# Properties predicted by machine learning for possibly hypothetical materials

We ran ML-r2SCAN+rVV10 with HSE06 band edges on a BaNiF6 (10-10)/tetragonal BaTiO3 (100) stack and found that its valence offset (film less substrate) is -2.63 eV.

We ran ML-r2SCAN+rVV10 with HSE06 band edges on a hexagonal GaN (10-10)/hexagonal CdS (11-20) stack and found that its valence offset (film less substrate) is -0.19 eV.

We ran ML-r2SCAN+rVV10 with HSE06 band edges on Fm-3m KBr(110) on Pmc21 AlGaN2(010) [wurtzite (10-10)] and found that its valence offset (film less substrate) is -1.34 eV.

When an InAs (110)/SiC2N4 (110) stack is calculated with ML-r2SCAN+rVV10 with HSE06 band edges, the valence offset (film less substrate) is 1.98 eV.